Estimates for ideal, clean interfaces

{"formula": "NiAl(110)/Hf₃Te₂(001)", "xc": "estimated r²SCAN+rVV10", "work of separation [J/m2]": 0.5}
{"formula": "BaMoO₃(100)/HfGe₂(010)", "xc": "estimated r²SCAN+rVV10", "work of separation [J/m2]": 2.87}
{"formula": "NiS(112̄0)/Ti₃AlC₂(0001)", "xc": "estimated r²SCAN+rVV10", "work of separation [J/m2]": 4.08}
{"formula": "Fm-3m LaTe(100) on I41/a BaAu2O4(112)", "xc": "estimated r²SCAN+rVV10", "remark": "this method failed a lab check: work of separation", "work of separation [J/m2]": 3.89}
{"formula": "Au(001) bonded to Ta-terminated ε-Fe2N-type Ta₂N(101̄1)", "xc": "estimated r²SCAN+rVV10", "remark": "this method has passed no lab check, and failed one on pairs that react", "work of separation [J/m2]": 4.18}
{"formula": "Nb₂C(011)/hexagonal CuAlO₂(101̄0)", "xc": "estimated r²SCAN+rVV10", "remark": "this method failed a lab check: work of separation", "work of separation [J/m2]": 2.07}
{"formula": "ZrH₂(101)/Ti(101̄1)", "xc": "estimated r²SCAN+rVV10", "work of separation [J/m2]": 3.21}
{"formula": "α-W(111)/WSi₂(110)", "xc": "estimated r²SCAN+rVV10", "work of separation [J/m2]": 4.76}
{"formula": "Cu(100)/ZrSe₃(001)", "xc": "estimated r²SCAN+rVV10", "remark": "this method failed a lab check: work of separation", "work of separation [J/m2]": 1.28}
{"formula": "TbZn(110)/Pd₃Sn(111)", "xc": "estimated r²SCAN+rVV10", "work of separation [J/m2]": 2.85}
{"formula": "Ra(110)/trigonal Pr₂O₃(011̄1)", "xc": "estimated r²SCAN+rVV10", "remark": "this method failed a lab check: work of separation", "work of separation [J/m2]": 0.7}
{"formula": "MgB₂(101̄1)/YbHg(100)", "xc": "estimated r²SCAN+rVV10", "work of separation [J/m2]": 2.01}
{"formula": "P4/mmm NbIr(100) on Pnma SrSnO3(001)", "xc": "estimated r²SCAN+rVV10", "remark": "this method failed a lab check: work of separation", "work of separation [J/m2]": 3.47}
{"formula": "cubic La(110)/ZrH₂(112)", "xc": "estimated r²SCAN+rVV10", "work of separation [J/m2]": 2.11}
{"formula": "YPt₃(110)/orthorhombic CsPbBr₃(010)", "xc": "estimated r²SCAN+rVV10", "remark": "this method failed a lab check: work of separation", "work of separation [J/m2]": 1.45}
{"formula": "AgIn₅Se₈(001)/BiOF(001)", "xc": "estimated r²SCAN+rVV10", "work of separation [J/m2]": 0.28}
{"formula": "Re(0001) bonded to molybdenum disilicide-type WSi₂(110)", "xc": "estimated r²SCAN+rVV10", "remark": "this method has passed no lab check, and failed one on pairs that react", "work of separation [J/m2]": 4.78}
{"formula": "Zr₂InN(0001)/BiOI(001)", "xc": "estimated r²SCAN+rVV10", "remark": "this method failed a lab check: work of separation", "work of separation [J/m2]": 0.92}
{"formula": "CuAu(101) bonded to Re-terminated rhenium diboride-type ReB₂(0001)", "xc": "estimated r²SCAN+rVV10", "remark": "this method has passed no lab check, and failed one on pairs that react", "work of separation [J/m2]": 3.74}
{"formula": "Ba₃SnO(110)/Ca₂Nb₂O₇(110)", "xc": "estimated r²SCAN+rVV10", "remark": "this method failed a lab check: work of separation", "work of separation [J/m2]": 1.04}
{"formula": "K₂MgH₄(001)/ScAlO₃(100)", "xc": "estimated r²SCAN+rVV10", "work of separation [J/m2]": 0.69}
{"formula": "Pm-3m Cu3Au(110) on F-43m ZrCoBi(110)", "xc": "estimated r²SCAN+rVV10", "remark": "this method failed a lab check: work of separation", "work of separation [J/m2]": 2.29}
{"formula": "RuAl(111)/Zr₂Se(110)", "xc": "estimated r²SCAN+rVV10", "work of separation [J/m2]": 4.55}
{"formula": "ScRh₃(110)/cubic ZrO₂(111)", "xc": "estimated r²SCAN+rVV10", "remark": "this method failed a lab check: work of separation", "work of separation [J/m2]": 1.68}